Properties predicted by machine learning for possibly hypothetical materials:

| Crystal | Space group | Theory | Remark | Result |
|---|---|---|---|---|
| triclinic ordered NaSn$_{0.25}$Ge$_{1.75}$N$_{3}$ | P1 | ML-DFT-r2SCAN | - | electronic dielectric constant 4.66 |
| rhombohedral BiMg$_{2}$GaO$_{6}$ | R3 | ML-DFT-r2SCAN | - | rigidity modulus 85 GPa |
| monoclinic CaBiTiN$_{3}$ | Cc | ML-DFT-r2SCAN | - | predicted VBM–CBM gap 1.86 eV |
| a-Hf$_{0.66}$Mg$_{0.3}$Al$_{0.04}$O$_{0.444}$N$_{0.824}$ | - | ML-DFT-r2SCAN | a learned potential made the glass | zero-frequency dielectric constant 21.3 |